Neural-network predictions for possibly hypothetical materials (not calculations).

HfTa7Te8S7 [Fd-3m, cubic] / ML-r²SCAN+rVV10 / ρ: 8.07 g/cm3
NiSmTi2O5 [P4/mmm, tetragonal] / ML-r²SCAN+U / elastic constant C11: 367 GPa